# Learned estimates of DFT results for materials that may not exist

barium digermanide (space group P-3m1, trigonal) by ML-r²SCAN -> shear modulus G 32.1 GPa
amorphous Mg37Sn29Zn19Si15 oxide by ML-r²SCAN+rVV10 (remark: a learned potential made the glass) -> density 4.71 g/cm³
Sr3CaAg2O5 (space group P-1, triclinic) by ML-r²SCAN+rVV10 -> estimated Eg 2.32 eV
BaHf(PO4)2 (space group C2/m), Ta on Hf's site by ML-r²SCAN with HSE06 band edges (remark: further charges may be stable) -> (0/-1) acceptor level above the valence band 5.54 eV